The numbers that follow are not calculations or measurements: all are machine-learned estimates of what the specified method would give. Some random noise has been added.

With the estimated r2SCAN functional, the separation energy per unit area (after relaxation, impurity kept on the side that minimizes the energy) for the Ag(001)/Al2O3(0001) (corundum structure) stack with O at a dose of 9.2e14 cm^-2 between the layers (remark: not checked against measurements) works out to 1.3 J/m².
The relaxed interfacial work of separation obtained with estimated r2SCAN+rVV10 for the interface between Au(111) and rock salt-type TiN(110) containing 5.9e14 atoms/cm² of Cl (remark: this method has passed no lab check, and failed one on pairs that react) is 0.6 J/m2.
What does estimated r2SCAN+rVV10 give for the relaxed separation work of TiN(001) on SiC(110) (zinc blende structure) with 11.2 atoms/nm² of Al trapped beneath the film (remark: this method failed its lab check)? about 1.7 J/m².
We consider Li(110)/ζ-Fe2N-type Mo2C(111) with H at an areal density of 5.1 nm^-2 between film and substrate (remark: not checked against measurements), for which the estimated r2SCAN separation energy per unit area (after relaxation, impurity kept on the side that minimizes the energy) is 2.6 J/m².
In this work, the relaxed work of separation (impurity left on the energetically preferred surface) for the CuZn(110)/C40-type TaSi2(11-21) interface after the addition of 10.4 Al atoms per square nanometre (remark: not checked against measurements) at the estimated r2SCAN level is about 2.0 J/m2.
Estimated interfacial work of separation for a film of Ag(111) on MoO2(010) (tugarinovite structure) with 8.4 S atoms per square nanometre at the interface (remark: this method has passed no lab check, and failed one on pairs that react) (estimated r2SCAN+rVV10): 0.7 J/m².
Within estimated r2SCAN, the relaxed work of separation for the In(101)/VC(110) (rock salt structure) junction incorporating N at a dose of 1.4e15 cm^-2 (remark: not checked against measurements) comes to 0.8 J/m².
The film-substrate work of separation (including relaxation, with the impurity remaining on the surface where it is more stable) that estimated r2SCAN assigns to the Sn(100)-on-rock salt-type VC(110) interface carrying Si at 9.6 atoms per nm² (remark: not checked against measurements) is 0.90 J/m2.
The estimated r2SCAN+rVV10 data give the relaxed film-substrate work of separation for the Bi(0001)/A-type sesquioxide-type La2O3(0001) junction incorporating Mg at an areal density of 10.8 nm^-2 (remark: this method failed a lab check: a work of adhesion's change between two substrates) as 0.9 J/m².
The entry for Co(0001) on Ta2O5(100) (B-type pentoxide structure) with Zr at 1/2 monolayer coverage between them (remark: this method failed a lab check: a work of adhesion's change between two substrates) records the estimated r2SCAN+rVV10 relaxed work of separation as about 2.4 J/m2.
As for a layer of Au(001) on a substrate of rhombohedral MoB2-type MoB2(10-14) with an amount of B equivalent to 3/4 ML sandwiched between them (remark: not checked against measurements), the work of separation after relaxation with estimated r2SCAN comes out at about 1.5 J/m2.
Note that the estimated r2SCAN+rVV10 relaxed adhesion energy (work per area to split the interface, minimized over which surface keeps the impurity) for Sn(100) on rhombohedral trifluoride-type AlF3(11-20) with Cl at 5.8 atoms per nm² between them (remark: this method failed a lab check: a work of adhesion's change between two substrates) is about 0.29 J/m².
In estimated r2SCAN, the film-substrate work of separation (including relaxation, with the impurity remaining on the surface where it is more stable) associated with a film of Sn(100) on WB(110) (α-MoB structure) with C impurities at 5.4e14 cm⁻² at the interface (remark: not checked against measurements) is 1.1 J/m².
Estimated impurity-modified work of separation for Mo(110) on tetragonal zirconia-type ZrO2(001) with F at a coverage of 1/2 ML trapped beneath the film (remark: this method failed a lab check: a work of adhesion's change between two substrates) (estimated r2SCAN+rVV10): 2.15 J/m2.
Estimated r2SCAN predicts the separation energy per unit area (after relaxation, impurity kept on the side that minimizes the energy) for the interface between In(101) and TiO2-ended cubic perovskite-type SrTiO3(001) containing S impurities at 1.1e15 cm⁻² (remark: not checked against measurements) to be about 0.5 J/m².
The estimated r2SCAN+rVV10 separation energy per unit area (after relaxation, impurity kept on the side that minimizes the energy) for Ir(001) in contact with baddeleyite-type ZrO2(-111) across an interface containing O at 11.3 atoms per nm² (remark: this method failed a lab check: a work of adhesion's change between two substrates) is 1.2 J/m2.
If you need the work of separation after relaxation for the In(101)/B-type pentoxide-type Ta2O5(111) stack with Cl at an areal density of 14.0 nm^-2 between the layers (remark: this method failed a lab check: a work of adhesion's change between two substrates), estimated r2SCAN+rVV10 gives about 0.33 J/m2.
Based on estimated r2SCAN, the film-substrate work of separation (including relaxation, with the impurity remaining on the surface where it is more stable) for the Fe(110)/BaO-ended cubic perovskite-type BaTiO3(001) junction incorporating H impurities at 3.2e14 cm⁻² (remark: not checked against measurements) is estimated at 0.5 J/m².
